Estimates, from a fitted model

# ML-estimated elastic constant C11 [GPa]
Hf$_3$GeS$_6$O$_{26}$ 126
Tb$_5$Ta$_{24}$ 202
Au$_2$CdPd 187
Rb$_3$N 17.8
manganese diphosphide [P4$_3$2$_1$2, tetragonal] 277
SrSnAl [P6$_3$/mmc, hexagonal] 98
Mg$_2$O [Pn-3m, cubic] 153
Ni$_{54}$Mn$_{23}$Sn$_{23}$ 154
Cr0.9Ge0.1 307
Mn$_{2.43}$Fe$_{0.282}$Ni$_{0.188}$Ca$_{0.12}$Al$_{1.98}$Si$_3$O$_{12}$ 307
Ru$_{0.68}$Pt$_{0.32}$ 507
KSrF$_3$ 89
ZrNi$_2$O$_4$ [Fd-3m, cubic] 283
Fe$_{0.99}$Ni$_{0.01}$AsO$_3$ 134
Rb$_3$MnF$_5$ 68
Mn$_{0.07}$Pt$_{0.93}$ 328
Ni5SiGe2 [I4/mcm] 265
ErPt 162
Pr4SmTeClO10 189
CrGeAu 152
Y$_{0.96}$Gd$_{0.04}$Cu [Pm-3m, cubic] 114
HoSbO$_4$ 292
Mg$_{0.97}$Mn$_{0.03}$O$_2$H$_2$ 158
PtP 274
NbC$_{0.7395}$N$_{0.1305}$ 534
Mg$_5$P$_3$O$_{12}$Cl 173
potassium calcium fluoride 111
RbHgBr$_2$ 24.6
zinc metaborate [Fd-3m, cubic] 319
Cu$_{54}$Mn$_{23}$Al$_{23}$ 134
FeSeCl 67
CaAg$_2$O$_2$ 121